Throughout this document, values are a machine-learned model's estimates of what the named functional would produce, not calculations or measurements. Some random noise has been added.

Checked the estimated r²SCAN interfacial dopant segregation energy for arsenic on the Si sublattice where alpha-FeSi2 meets Si(001) (remark: an idealized interface) and got -0.64 eV.
Property: dopant segregation energy (best interface site relative to the semiconductor interior, negative if the interface is preferred); system: the Yb (fcc)/Si(111) interface with substitutional boron on the Si site (remark: an idealized interface); estimated r²SCAN value: about -0.4 eV.
Result for one hafnium atom in an interstitial position where IrSi meets SiGe(001) (remark: an idealized interface), estimated r²SCAN level, interface segregation energy (referenced to the dopant inside the semiconductor, negative if the best interface site attracts it): -2.6 eV.
With estimated r²SCAN, the segregation energy (dopant energy at the best interface site minus that inside the semiconductor) for the TiSi2/Ge(001) heterointerface hosting a single arsenic atom replacing Ge (remark: an idealized interface) is -1.2 eV.
